Machine-learning estimates, not calculations

{"formula": "wurtzite AlN", "sg": "P63mc", "case": "Li on Al's site next to Si on N's site", "xc": "estimated HSE06", "remark": "shallow levels aren't counted", "transition level above valence band (+4/+3) [eV]": 0.79}
{"formula": "baddeleyite-type HfO2", "case": "Re_Hf-Be_i complex", "xc": "surrogate HSE06", "binding energy (positive if they attract) (Re_Hf(+1) + Be_i(+2) → Re_Hf–Be_i(+3)) [eV]": -0.24}
{"formula": "Si-I", "case": "complex formed by a Ge substitutional and an interstitial vanadium atom", "xc": "ML-predicted HSE06", "binding energy (positive if they attract) (between neutral defects) [eV]": 0.03}
{"formula": "zinc-blende SiGe", "case": "In_Si-Se_Si complex, an ordered alloy", "xc": "ML-HSE06", "remark": "shallow levels aren't counted", "transition level above valence band (0/-1) [eV]": 0.98}
{"formula": "4H-SiC", "sg": "P63mc", "case": "Be_Si-Sn_C complex", "xc": "surrogate HSE06", "remark": "shallow levels aren't counted", "transition level above valence band (-1/-2) [eV]": 2.32}
{"formula": "alpha-quartz GeO2", "sg": "P3121", "case": "S_O-Sn_Ge complex", "xc": "surrogate HSE06", "remark": "shallow levels aren't counted", "transition level above valence band (+2/+1) [eV]": 1.35}
{"formula": "low quartz (SiO2)", "case": "B_Si-Cu_i complex", "xc": "ML-HSE06", "remark": "shallow levels aren't counted", "transition level above valence band (0/-2) [eV]": 6.86}
{"formula": "C", "sg": "Fd-3m", "case": "Al migration by the interstitial mechanism, diamond-cubic, charge 0", "xc": "ML-r2SCAN", "migration barrier [eV]": 1.53}
{"formula": "ZnO", "sg": "P63mc", "case": "Ti migration by the interstitial mechanism, wurtzite, charge +4", "xc": "surrogate r2SCAN", "migration barrier [eV]": 1.39}
{"formula": "orthorhombic Ni1 Si1", "sg": "Pnma", "case": "V_Si-mediated Ag_Si diffusion, orthorhombic", "xc": "ML-estimated r2SCAN", "migration barrier [eV]": 1.86}
{"formula": "zinc-blende GaSb", "sg": "F-43m", "case": "Na_Ga-V_Ga complex", "xc": "surrogate HSE06", "binding energy (positive if they attract) (Fermi level at the conduction band's bottom) [eV]": -0.65}
{"formula": "rhombohedral LaAlO3", "case": "Hf_Al-Zn_Al complex", "xc": "estimated HSE06", "remark": "shallow levels aren't counted", "transition level above valence band (+2/+1) [eV]": 0.3}
{"formula": "α-SnO", "sg": "P4/nmm", "case": "As_Sn-Nb_Sn complex", "xc": "ML-estimated HSE06", "binding energy (positive if they attract) (between neutral defects) [eV]": 0.64}
{"formula": "β-Ga2O3", "sg": "C2/m", "case": "Ca_Ga-Mo_Ga complex", "xc": "ML-estimated HSE06", "remark": "shallow levels aren't counted", "transition level above valence band (+1/0) [eV]": 2.44}
{"formula": "α-Al2O3", "sg": "R-3c", "case": "Sr_Al-Zr_Al complex", "xc": "ML-predicted HSE06", "remark": "shallow levels aren't counted", "transition level below conduction band (-1/-2) [eV]": 0.43}
{"formula": "cubic Al5 O12 Y3", "sg": "Ia-3d", "case": "V_O-mediated Cl_O diffusion, garnet, q=+3", "xc": "ML-predicted HSE06", "migration barrier [eV]": 1.81}
{"formula": "hexagonal BN", "case": "Fe_B-F_i complex", "xc": "ML-predicted HSE06", "remark": "shallow levels aren't counted", "transition level above valence band (-1/-2) [eV]": 4.45}
{"formula": "cubic Cd1 Te1", "sg": "F-43m", "case": "F_i migration, zinc-blende, q=-1", "xc": "estimated HSE06", "migration barrier [eV]": 0.89}
{"formula": "wurtzite GaN", "case": "Ca_Ga-Hf_Ga complex", "xc": "ML-predicted HSE06", "binding energy (positive if they attract) (between neutral defects) [eV]": 3.28}
{"formula": "zircon-type HfSiO4", "case": "Al_Si-V_Hf complex", "xc": "ML-predicted HSE06", "remark": "shallow levels aren't counted", "transition level above valence band (+2/+1) [eV]": 0.32}
{"formula": "tetragonal O4 Si1 Zr1", "sg": "I41/amd", "case": "Be_Si-Be_Si complex", "xc": "ML-estimated HSE06", "remark": "shallow levels aren't counted", "transition level above valence band (+1/0) [eV]": 0.51}
{"formula": "monoclinic Hf1 O4 Zr1", "sg": "Pc", "case": "Ta_Hf-Cr_i complex, an ordered alloy", "xc": "surrogate HSE06", "binding energy (positive if they attract) (Ta_Hf(0) + Cr_i(0) → Ta_Hf–Cr_i(0)) [eV]": 0.65}
{"formula": "hexagonal La2O3", "sg": "P-3m1", "case": "B on La's site next to Ti on La's site", "xc": "ML-HSE06", "remark": "shallow levels aren't counted", "transition level below conduction band (+3/+2) [eV]": 4.8}
{"formula": "zinc-blende InP", "sg": "F-43m", "case": "Ga_In-Fe_i complex", "xc": "surrogate HSE06", "remark": "shallow levels aren't counted", "transition level above valence band (+1/0) [eV]": 1.02}
{"formula": "monoclinic O2 Zr1", "sg": "P21/c", "case": "B_i migration, monoclinic, q=-1", "xc": "estimated r2SCAN", "migration barrier [eV]": 1.56}
{"formula": "cuprite (Cu2O)", "case": "Ag_Cu-Cl_O complex", "xc": "ML-predicted HSE06", "binding energy (positive if they attract) (Ag_Cu(0) + Cl_O(-1) → Ag_Cu–Cl_O(-1)) [eV]": 0.21}
{"formula": "β-Si3N4", "sg": "P63/m", "case": "Ga on Si's site next to Ge on Si's site", "xc": "surrogate HSE06", "remark": "shallow levels aren't counted", "transition level above valence band (0/-1) [eV]": 0.56}
{"formula": "bixbyite In2O3", "case": "La_In-Ti_In complex", "xc": "estimated HSE06", "remark": "shallow levels aren't counted", "transition level above valence band (+2/+1) [eV]": 0.18}
{"formula": "MgO", "sg": "Fm-3m", "case": "Li on Mg's site next to interstitial Be", "xc": "ML-estimated HSE06", "remark": "shallow levels aren't counted", "transition level below conduction band (+1/-1) [eV]": 0.49}
{"formula": "monoclinic Ga1 In1 O4 Zn1", "sg": "P2/m", "case": "Cd_Zn-Na_Zn complex, an ordered alloy", "xc": "estimated HSE06", "remark": "shallow levels aren't counted", "transition level above valence band (+1/0) [eV]": 0.14}
{"formula": "zinc-blende GaAs", "case": "complex formed by Cu substituting for Ga and an interstitial vanadium atom", "xc": "ML-HSE06", "binding energy (positive if they attract) (Cu_Ga(-1) + vanadium_i(+1) → Cu_Ga–vanadium_i(0)) [eV]": 1.43}
{"formula": "cubic ZnS", "case": "Re_Zn-K_i complex", "xc": "ML-HSE06", "binding energy (positive if they attract) (Fermi level at mid-gap) [eV]": -0.26}